Learned estimates of DFT results for real and hypothetical materials (not first-principles results)

When the (001) face of monoclinic Ca3USc2P6 [C2/m] is calculated with ML-r2SCAN+rVV10, the VBM depth below vacuum is 3.30 eV.
We ran ML-r2SCAN on RbKCeF6 [P-31c] and found that its effective mass (holes) is 30.2 m₀.
When tetragonal La2WAu [P4/mmm] is calculated with ML-r2SCAN, the Drude plasma energy ħΩ_p is 4.35 eV.
We ran ML-r2SCAN on hexagonal Zn3Cr9Ga9FeGe7 [P-62m] and found that its predicted band gap Eg is 0.00 eV.
When amorphous Fe74Ta14W12 is calculated with ML-r2SCAN (remark: a learned potential made the glass), the volumetric mass density is 11.23 g/cm3.
When glassy yttrium bismuth oxide (Bi/(Y+Bi) = 0.49) is calculated with ML-r2SCAN+rVV10 (remark: a learned potential made the glass), the elastic modulus is 65 GPa.
We ran ML-r2SCAN+rVV10 with HSE06 band edges on bcc Nb (110)/trigonal GaAsO4 (0001) (remark: this method failed a lab check) and found that its n-SBH is 0.44 eV.
We ran ML-r2SCAN+rVV10 on rhombohedral BaSr(SeO4)2 [R-3] and found that its heat of formation is -1.86 eV/atom.
When rhombohedral Ba5HoTiNi [R-3m] is calculated with ML-r2SCAN, the Drude plasma energy ħΩ_p is 1.66 eV.
When Ac3PbC [Pm-3m] is calculated with ML-r2SCAN, the electrical resistivity at 300 K is 85 micro-ohm cm.
When tetragonal Ra5B4TeO14 [P4/mnc] is calculated with ML-r2SCAN, the shear modulus is 29.9 GPa.
We ran ML-r2SCAN on monoclinic CaBi2SiO6 [P21/c] and found that its ε_elec from r2SCAN is 5.06.